A fitted model's guesses for materials that may not exist (not simulated directly)

When BiTi₂Y₅ (I4/mcm) is calculated with ML-r²SCAN, the heat of formation is -0.2 eV per atom.